{"compound": "monoclinic InSbF6", "space_group": "C2/m, monoclinic", "method": "ML-r²SCAN", "mean electron effective mass [electron masses]": 0.86}